Task: estimate the ML-r2SCAN meta-GGA result for orthorhombic Al3GaLa4 in Pmm2.
Answer: plasma frequency 2.11 eV

Task: estimate the ML-r2SCAN with hybrid band edges result for the a-Sc0.6Y0.4O1.5/Si3Ge interface (remark: a learned potential made the glass; this method failed a lab check).
Answer: electron barrier 1.96 eV

Task: estimate the ML-r2SCAN+U, with HSE06's ε∞ result for Cs3OsO4 in I4/mmm.
Answer: static dielectric constant 9.8

Q: What does ML-r2SCAN meta-GGA give for an orthorhombic AlBNiO4(112) slab in Imma?
A: The ionization energy is 5.86 eV.

Q: What does ML-HSE06 with spin–orbit coupling give for Ge/Si0.71875Ge0.25Sn0.03125, pseudomorphic on Ge(001) (remark: this method failed a lab check)?
A: The hole barrier from the first layer into the second is 0.38 eV.

Q: What does ML-r2SCAN+rVV10 give for monoclinic AsBaS in P21/c?
A: The shear modulus is 18.5 GPa.

Q: What does ML-r2SCAN meta-GGA give for the a-Al2O3/Mg3Ca interface (remark: a learned potential made the glass; this method failed a lab check)?
A: The effective work function is 3.32 eV.

Q: What does ML-r2SCAN+rVV10 give for monoclinic Ag2S2Se2SnZn in C2?
A: The electron effective mass is 0.118 electron masses.